A fitted model's guesses for known or invented materials (not calculations)

ML-r2SCAN predicts that tetragonal BaLaIn2 (P4/mmm, no. 123) has a localised surface plasmon Q factor (−ε_1/ε_2) for 633 nm light of 0.26.
ML-r2SCAN predicts that LaRhCu9 (P63/mmc) has a localised surface plasmon Q factor (−ε_1/ε_2) for 633 nm light of 0.46.
ML-r2SCAN predicts that tetragonal Zn4CoRh3 (P4/mmm, no. 123) has a localised surface plasmon Q factor (−ε_1/ε_2) for 633 nm light of 0.18.
ML-r2SCAN predicts that orthorhombic AuIn5 (Cmmm, no. 65) has a localised surface plasmon Q factor (−ε_1/ε_2) for 633 nm light of 2.10.
ML-r2SCAN predicts that tetragonal CrNiMn2 (I4/mmm, no. 139) has a localised surface plasmon Q factor (−ε_1/ε_2) for 633 nm light of 0.00.
ML-r²SCAN+rVV10 predicts that monoclinic Na2Th5BiBTe6 (C2/m, no. 12) has a localised surface plasmon Q factor (−ε_1/ε_2) for 633 nm light of 0.01.
ML-r2SCAN gives triclinic Ni4Zn (P1, no. 1) a localised surface plasmon Q factor (−ε_1/ε_2) for 633 nm light of 0.56.
ML-r2SCAN predicts that tetragonal YSnGe2 (P4/mmm, no. 123) has a localised surface plasmon Q factor (−ε_1/ε_2) for 633 nm light of 0.78.
ML-r2SCAN predicts that rhombohedral BaDy2AgIn4 (R-3m, no. 166) has a localised surface plasmon Q factor (−ε_1/ε_2) for 633 nm light of 0.14.
ML-r2SCAN gives rhombohedral LaMg2Au4Sb (R-3m, no. 166) a localised surface plasmon Q factor (−ε_1/ε_2) for 633 nm light of 0.19.
ML-r2SCAN gives rhombohedral Sc3NiPt8 (R3m, no. 160) a localised surface plasmon Q factor (−ε_1/ε_2) for 633 nm light of 0.13.
ML-r2SCAN predicts that hexagonal Y12Zn3Pt24Rh4 (P6_3mc, no. 186) has a localised surface plasmon Q factor (−ε_1/ε_2) for 633 nm light of 0.09.
ML-r2SCAN gives Sr2Ca3Rh2 (C2/m) a localised surface plasmon Q factor (−ε_1/ε_2) for 633 nm light of 0.25.
ML-r2SCAN predicts that orthorhombic Zr2Si3Sb (Cmcm, no. 63) has a localised surface plasmon Q factor (−ε_1/ε_2) for 633 nm light of 0.00.
ML-r²SCAN+rVV10 gives orthorhombic Sc3SnO (Cmmm, no. 65) a localised surface plasmon Q factor (−ε_1/ε_2) for 633 nm light of 0.01.
ML-r²SCAN+rVV10 gives La6TeSe2Sb3 (C2/m) a localised surface plasmon Q factor (−ε_1/ε_2) for 633 nm light of 0.02.
ML-r²SCAN+rVV10 predicts that triclinic BaCaIrRh (P1, no. 1) has a localised surface plasmon Q factor (−ε_1/ε_2) for 633 nm light of 0.02.
ML-r2SCAN gives monoclinic Mn2NiPt8 (C2/m, no. 12) a localised surface plasmon Q factor (−ε_1/ε_2) for 633 nm light of 0.39.
ML-r2SCAN predicts that ScMgCu4Zn2 (P4/mmm) has a localised surface plasmon Q factor (−ε_1/ε_2) for 633 nm light of 0.89.
ML-r2SCAN predicts that trigonal V2Co6Ti (P-3m1, no. 164) has a localised surface plasmon Q factor (−ε_1/ε_2) for 633 nm light of 0.00.
ML-r2SCAN gives tetragonal HfSnNbPt (P4mm, no. 99) a localised surface plasmon Q factor (−ε_1/ε_2) for 633 nm light of 0.09.
ML-r²SCAN+rVV10 predicts that tetragonal LiNiSi2 (P4/mmm, no. 123) has a localised surface plasmon Q factor (−ε_1/ε_2) for 633 nm light of 0.20.
ML-r2SCAN predicts that tetragonal TmSc4Ag5 (P4/mmm, no. 123) has a localised surface plasmon Q factor (−ε_1/ε_2) for 633 nm light of 0.41.